ML estimates.

1. FeTa$_{2}$Te$_{6}$ (iron tantalum telluride) in P4/mmm: ML-DFT-r2SCAN vib. free energy (50 K) 21 meV per atom
2. C$_{2}$H$_{8}$Br$_{3}$CuNO in P$\bar{1}$: ML-r²SCAN+rVV10 vib. free energy (50 K) 191 meV per atom
3. La-Ir-Al compound La$_{2}$IrAl$_{8}$ in P4/mmm: ML-DFT-r2SCAN vib. free energy (50 K) 37 meV per atom
4. RbNaV$_{3}$Ge$_{4}$As$_{3}$O$_{18}$ in P$\bar{1}$: ML-r²SCAN+U vib. free energy (50 K) 70 meV per atom